Estimates for ideal, clean interfaces

Crystal  Functional  Work per unit area to separate the interface into two free surfaces [J m⁻²]
film of Pd4Se (001) on Ta5N6 (10-10)  ML-predicted r2SCAN+rVV10  3.95